Surrogate-model predictions

- CoSi2 [Fm-3m], Sn_Si with a neighbouring V_Si, fluorite-type: ML-estimated r2SCAN migration energy 2.15 eV
- 3C-SiC, As on C's site next to Cl on C's site: surrogate HSE06 (remark: shallow levels aren't counted) transition level above valence band (+2/+1) 2.06 eV
- CuAu-I ordered InGaAs2 [P-4m2], 1NN complex of substitutional Be on the In site with the N_i defect, an ordered alloy: estimated HSE06 defect-pair binding energy for Be_In(-1) + N_i(+1) → Be_In–N_i(0) 1 eV
- monoclinic HfO2 [P21/c], Hf vacancy as a nearest neighbour of interstitial N: ML-estimated HSE06 (remark: shallow levels aren't counted) +1/-1 ionization level above the VBM 1.95 eV
- wurtzite BeO, single B atom replacing Be next to B at a site normally held by Be: ML-predicted HSE06 (remark: shallow levels aren't counted) transition level above valence band (-4/-5) 9.47 eV
- Ge [Fd-3m], interstitial W diffusion, diamond-cubic, charge +3: ML-r2SCAN hopping barrier for long-range diffusion 1.35 eV
- zinc-blende AlAs, Si on the Al sublattice adjacent to an interstitial K atom: ML-predicted HSE06 pair binding energy for a Fermi level at the conduction band's bottom 0.09 eV
- hexagonal La2O3, C-on-O substitution paired with one Ni atom in place of a host La atom at nearest-neighbour distance: ML-estimated HSE06 binding energy with pair and constituents neutral 3.57 eV
- sapphire (Al2O3), Ca_Al-Nb_Al pair: ML-estimated HSE06 complex binding energy, Ca_Al(-1) + Nb_Al(+1) → Ca_Al–Nb_Al(0) 0.65 eV
- beta-Si3N4 [P63/m], potassium atom occupying a silicon site beside a carbon atom occupying a silicon site: ML-predicted HSE06 binding energy for C_Si(-2) + K_Si(-3) → C_Si–K_Si(-5) -0.41 eV
- m-ZrO2, complex of cadmium on the zirconium site and niobium replacing a zirconium atom: ML-HSE06 (remark: shallow levels aren't counted) transition level above valence band (0/-1) 0.99 eV
- litharge-type SnO, vacancy on the tin site beside a germanium atom occupying a tin site: estimated HSE06 binding energy (positive if they attract) (Ge_Sn(0) + v_Sn(-2) → Ge_Sn–v_Sn(-2)) 0.07 eV